Estimated by a model fitted to DFT

crystal & method & remark & work of separation W$_{sep}$ [J/m²] \\
\hline
K(110) (Im-3m) on a Ta$_2$Se(001) (P4/nmm) substrate & estimated r2SCAN+rVV10 & - & 0.63 \\
I4/m Nb5Se4(110) on Fm-3m RbCl(110) & estimated r2SCAN+rVV10 & this method failed a lab check: work of separation & 0.33 \\
P-6m2 MoC(11-20) on R-3m B6O(01-12) & estimated r2SCAN+rVV10 & this method failed a lab check: work of separation & 4.67 \\
ZrIr$_3$(111) (Pm-3m) on a DyH$_2$(111) (Fm-3m) substrate & estimated r2SCAN+rVV10 & - & 2.96 \\